Machine-learning estimates, not calculations

compound & functional & remark & work of separation [J/m²] \\
\hline
HfSi(111)–CoAl(110) interface & ML-predicted r²SCAN+rVV10 & this method has passed no lab check, and failed one on pairs that react & 3.2 \\
CuI(110) (F$\bar{4}$3m)/Rb$_{2}$HgO$_{2}$(101) (I4/mmm) stack & ML-predicted r²SCAN+rVV10 & - & 0.2 \\
YSi(001) (Cmcm)/Sr$_{3}$As$_{4}$(010) (Fdd2) stack & ML-predicted r²SCAN+rVV10 & this method failed a lab check: work of separation & 1 \\
GeTe(100) (Fm$\bar{3}$m)/Ba$_{2}$MgWO$_{6}$(100) (Fm$\bar{3}$m) stack & ML-predicted r²SCAN+rVV10 & - & 1 \\
Rb$_{2}$Te(111) (Fm$\bar{3}$m)/Ba$_{5}$Ta$_{4}$O$_{15}$(0001) (P$\bar{3}$m1) stack & ML-predicted r²SCAN+rVV10 & - & 0.8 \\
YB$_{2}$(10$\bar{1}$0) (P6/mmm)/TaP(103) (I4$_{1}$md) stack & ML-predicted r²SCAN+rVV10 & - & 3.6 \\
Ra(100) (Im$\bar{3}$m)/Cr$_{2}$O$_{3}$(01$\bar{1}$2) (R$\bar{3}$c) stack & ML-predicted r²SCAN+rVV10 & this method failed a lab check: work of separation & 1.4 \\
Ni$_{3}$S$_{2}$(10$\bar{1}$1) (R32)/La$_{4}$Ti$_{3}$O$_{12}$(10$\bar{1}$4) (R$\bar{3}$) stack & ML-predicted r²SCAN+rVV10 & this method failed a lab check: work of separation & 0.8 \\
CuSe$_{2}$(101) (Pnnm)/BP(100) (F$\bar{4}$3m) stack & ML-predicted r²SCAN+rVV10 & this method failed a lab check: work of separation & 2.7 \\
CuAl$_{2}$(211) (I4/mcm)/KTbS$_{2}$(10$\bar{1}$4) (R$\bar{3}$m) stack & ML-predicted r²SCAN+rVV10 & this method failed a lab check: work of separation & 0.9 \\
NiSi$_{2}$(110) (Fm$\bar{3}$m)/TmIn$_{3}$(110) (Pm$\bar{3}$m) stack & ML-predicted r²SCAN+rVV10 & - & 1.9 \\
Ni$_{3}$B(010) (Pnma)/ZrRh$_{3}$(110) (Pm$\bar{3}$m) stack & ML-predicted r²SCAN+rVV10 & - & 4.3 \\